Estimated by a model fitted to DFT

At the ML-r2SCAN level, Pt migration by the interstitial mechanism in ZnS (F-43m) (zinc-blende, charge +2) shows a migration energy of 0.79 eV.

According to estimated HSE06, a Zn_Al substitution beside a Ca atom occupying an Al site in α-Al2O3 has an energy gain upon Ca_Al(-1) + Zn_Al(0) → Ca_Al–Zn_Al(-1) of 0.39 eV.

At the surrogate HSE06 level, a single O interstitial adjacent to a single Mg atom replacing La in hexagonal La2O3 (remark: shallow levels aren't counted) shows a +1/-1 ionization level above the VBM of 1.11 eV.

According to ML-estimated HSE06, As on the Al site next to a missing N atom in wurtzite AlN has a complex binding energy for total charge -1 of 3.17 eV.